Al7InN8 in Cm by ML-r2SCAN meta-GGA -> electronic contribution to the dielectric constant from r2SCAN 4.45
rhombohedral ZnPtF6(01-12)/tetragonal Sr2TiO4(001) junction by ML-r2SCAN+rVV10 with HSE06 band edges -> valence band offset ΔEv (positive if lower in the substrate) -3.00 eV